A fitted model's guesses for possibly hypothetical materials (not simulated directly)

amorphous B52Ni28La20 oxide by ML-r2SCAN+rVV10 (remark: a learned potential made the glass) → Young's modulus of elasticity 68 GPa
RaCa2Sn3Te3O18 (P312) by ML-r²SCAN → incompressibility 94 GPa
Fm-3m LiBr(100) on F-43m SiGe(110) by ML-r2SCAN+rVV10 (remark: this method failed a lab check) → interfacial work of separation 0.3 J/m^2
glassy Ge₁₃As₃₂Sb₁₂Te₃₁S₁₂ (at.%) by an ML model of a learned potential → mass per unit volume 5.0 g/cm3
film of V(110) [Im-3m] on InP(100) [F-43m] by ML-r2SCAN+rVV10 (remark: this method failed a lab check) → interfacial work of separation 3.6 J/m^2
Pt₂DyGe₂ (P4/nmm) by ML-r²SCAN → incompressibility 146 GPa
Bi₆Hf₃Lu₄Ba₅O₂₆ (P-3m1) by ML-r²SCAN → mean κ_lat at 300 K with no phonon–isotope scattering (r2SCAN phonon BTE) 1.7 W m⁻¹ K⁻¹
glassy Ag₈Si₃₇Se₅₅ (at.%) by ML-r2SCAN with HSE06's shift (remark: a learned potential made the glass; this method failed a lab check) → predicted optical band gap (Tauc) 1.9 eV
ScNiMg₂SbO₃ (P4/nmm) by ML-r²SCAN → heat of formation -2.3 eV per atom
Ba₅PN₅ (C2/m) by ML-r²SCAN → predicted energy gap 0.2 eV
NaCl(100) [Fm-3m] on BaTe₃(100) [P-42₁m], coincidence cell 2 by ML-r2SCAN+rVV10 with HSE06 band edges → valence-band edge of NaCl above that of BaTe₃ -2.3 eV
amorphous Si78Ca22 oxide by ML-r2SCAN with HSE06's shift (remark: a learned potential made the glass; this method failed a lab check) → predicted optical band gap (Tauc) 6.8 eV
MgTe₂ (Pa-3) by ML-r2SCAN0 → ε∞ 7.6
LiRbSe (P4/nmm), (001)-oriented surface by ML-r2SCAN+rVV10 → IP 2.6 eV
Mg₂Ge(111) [Fm-3m] on InP(111)B [F-43m] by ML-r2SCAN+rVV10 with HSE06 band edges → valence-band edge of Mg₂Ge above that of InP 0.6 eV
VInAl₂Mo₂ (Amm2), (111)-oriented surface by ML-r²SCAN → surface formation energy 1.8 J/m^2